At the ML-r2SCAN with HSE06 band edges level, a Rh-for-Si substitution in ZnSiAsP [Cc] (in the growth limit that most favours this defect) (remark: further charges may be stable) shows a defect formation energy of the -1 charge state for E_F at the valence band edge of 3.33 eV.
According to ML-r2SCAN with HSE06 band edges, N on O's site in Cd4OS3 [Pmn21] (in the growth that favours it most) (remark: further charges may be stable) has a defect formation energy of the -1 charge state for E_F at the valence band edge of 4.19 eV.
According to ML-r2SCAN with HSE06 band edges, a N-for-O substitution in SrZn2O3 [Immm] (in the growth limit that most favours this defect) (remark: further charges may be stable) has a defect formation energy of the -1 charge state for E_F at the valence band edge of 3.70 eV.
At the ML-r2SCAN+rVV10 with HSE06 band edges level, an In-for-Sb substitution in SrMg2Sb2 [P-3m1] (in the growth limit that most favours this defect) (remark: further charges may be stable) shows a defect formation energy of the -1 charge state for E_F at the valence band edge of 2.54 eV.
According to ML-r2SCAN with HSE06 band edges, an interstitial H atom in TcIrBr3Cl3 [P1] (in the growth limit that most favours this defect) (remark: further charges may be stable) has a defect formation energy of the -1 charge state for E_F at the valence band edge of 3.34 eV.
At the ML-r2SCAN+rVV10 with HSE06 band edges level, a N-for-S substitution in Ba2TiS4 [P2_1/m] (in the growth limit that most favours this defect) (remark: further charges may be stable) shows a defect formation energy of the -1 charge state for E_F at the valence band edge of 4.24 eV.
At the ML-r2SCAN+rVV10 with HSE06 band edges level, a Cl-for-O substitution in SrCdAs2RuO7 [Cc] (in the growth limit that most favours this defect) (remark: further charges may be stable) shows a defect formation energy of the -1 charge state for E_F at the valence band edge of 3.69 eV.
At the ML-r2SCAN with HSE06 band edges level, Fe on Hf's site in HfO2 [C2/m] (in the growth that favours it most) (remark: further charges may be stable) shows a defect formation energy of the -1 charge state for E_F at the valence band edge of 4.08 eV.